Learned estimates of DFT results for real and hypothetical materials (not first-principles results).

crystal & symmetry & case & functional & remark & result \\
\hline
(11-20) AlV4Se8 surface & R3m & from the bulk band edges & ML-HSE06 & - & ionization energy 5.78 eV \\
Al3Sc (111) deposited on C49-structured ZrSi2 (001) & - & - & ML-r²SCAN+rVV10 & this method failed a lab check & separation work 2.29 J/m^2 \\
Ba6Zn3Ga6Ag3Ru4Au8 & P-4m2 & - & ML-r2SCAN & - & formation enthalpy -0.44 eV per atom \\
(H3O)Cl & R3m & - & ML-HSE06 & - & estimated VBM–CBM gap 6.99 eV \\